Estimated by a model fitted to DFT

| crystal | case | method | remark | result |
|---|---|---|---|---|
| 4H-SiC | migration of the cadmium interstitial, q=+2 | ML-predicted r2SCAN | - | migration barrier 1.17 eV |
| monoclinic HfO2 | interstitial lithium complexed with a molybdenum-on-hafnium substitution | ML-HSE06 | shallow levels aren't counted | charge-state transition level (2+/+) referenced to the VBM 3.01 eV |
| diamond-cubic Si | migration of the tungsten interstitial, q=+1 | ML-estimated HSE06 | - | migration barrier 1.89 eV |